Surrogate-model predictions for possibly hypothetical materials (not calculations):

According to ML-DFT (r2SCAN), Y3Pd4Ga7 in C2/m has an ω_p of 3.66 eV.